crystal, symmetry, method, mh [m_0]
monoclinic CsVON4, "C2, No. 5", ML-r2SCAN+rVV10, 3.3
Cd2CaSnTe4, P42/m, ML-r2SCAN+rVV10, 0.57
InGa3P4, I-42m, ML-r2SCAN+rVV10, 0.46
triclinic Fe(CO3)(SeO4), "P-1, No. 2", ML-r2SCAN+U+rVV10, 13.6
monoclinic Ca2Zn2P3, "C2/m, No. 12", ML-r2SCAN, 0.44
triclinic MnNa2S2, "P-1, No. 2", ML-r2SCAN+rVV10, 5.0
monoclinic Ca2B2S5, "P2_1/c, No. 14", ML-r2SCAN, 1.81
monoclinic K5PuO6, "C2/m, No. 12", ML-r2SCAN+U, 7.0